Predictions of a model fitted to DFT for materials that may not exist (not first-principles results):

Q: What does ML-HSE06 + spin-orbit coupling give for the junction between Al<sub>0.5625</sub>Ga<sub>0.4375</sub>As<sub>0.9375</sub>Sb<sub>0.0625</sub> and In<sub>0.875</sub>Ga<sub>0.125</sub>As<sub>0.625</sub>P<sub>0.375</sub> (substrate: GaAs(001)) (remark: this method failed a lab check)?
A: The conduction band offset of the second layer with respect to the first layer is -0.8 eV.

Q: What does ML-r2SCAN meta-GGA give for BaO<sub>4</sub>PdSr (Fm-3m, no. 225)?
A: The estimated energy gap is 0.1 eV.

Q: What does ML-r2SCAN with HSE06 band edges give for Ni on Si's site in CaMgSi2O6 (C2/c) (in the growth that favours it most) (remark: further charges may be stable)?
A: The defect formation energy E^f for a mid-gap Fermi level is 1.1 eV.

Q: What does ML-r2SCAN, quasi-harmonic to first order give for CaFe<sub>3</sub>GaGe<sub>2</sub>HfW (P4/nmm, no. 129)?
A: The mean linear thermal expansion coefficient at room temperature from r2SCAN is 10 10⁻⁶/K.

Q: What does ML-r2SCAN with HSE06 band edges give for F on O's site in MgSeO4 (Cmcm) (remark: further charges may be stable)?
A: The trap level E<sub>t</sub> − E<sub>v</sub> (1+/0) is 2.5 eV.

Q: What does ML-r2SCAN with HSE06 band edges give for Ge on the Zn site (Ge<sub>Zn</sub>) in zinc metagermanate (ZnGeO<sub>3</sub>) (R-3, no. 148) (growth conditions most conducive to defect formation) (remark: further charges may be stable)?
A: The defect formation energy E^f for a mid-gap Fermi level is -1.0 eV.

Task: estimate the ML-HSE06 hybrid DFT result for Li3MoO4 (R3m).
Answer: estimated energy gap 1.7 eV

Q: What does ML-r2SCAN+rVV10 give for the corundum-type Al<sub>2</sub>O<sub>3</sub>(11−20)–AgMg(110) interface (remark: this method failed a lab check)?
A: The work of separation (WoS) is 1.3 J m⁻².

Q: What does ML-r2SCAN+rVV10 give for C18H34MgN4O14 (P-1)?
A: The m<sub>e</sub>* is 11 m0.

Task: estimate the ML-r2SCAN+rVV10 result for InSiSe<sub>3</sub> in bilayer form (remark: this method failed a lab check).
Answer: interlayer separation energy 0.25 J m⁻²

Task: estimate the ML-HSE06 hybrid DFT result for AgCu<sub>2</sub>GeSe<sub>4</sub> (I-42m, no. 121).
Answer: estimated energy gap 0.0 eV

Q: What does ML-HSE06 + spin-orbit coupling give for the junction between In<sub>0.9375</sub>Al<sub>0.0625</sub>As<sub>0.9375</sub>Sb<sub>0.0625</sub> and In<sub>0.25</sub>Al<sub>0.125</sub>Ga<sub>0.625</sub>As<sub>0.1875</sub>Sb<sub>0.8125</sub> (substrate: GaSb(110)) (remark: this method failed a lab check)?
A: The valence band offset of the first layer with respect to the second layer is -0.5 eV.

Task: estimate the ML-r2SCAN+rVV10 result for monolayer BiOBr in contact with graphite.
Answer: unrelaxed separation energy per unit area 0.3 J m⁻²

Q: What does ML-r2SCAN meta-GGA give for Zr-W-O glass (cation ratio Zr:W = 92:8) (remark: a learned potential made the glass)?
A: The static relative permittivity is 23.

Q: What does ML-r2SCAN+rVV10 give for monolayer PtTe2 on Zn(0001)?
A: The unrelaxed separation energy per unit area is 0.6 J m⁻².

Task: estimate the ML-r2SCAN meta-GGA result for O<sub>6</sub>RuSbSr<sub>2</sub> (P2<sub>1</sub>/c, no. 14).
Answer: m<sub>e</sub>* 7 m0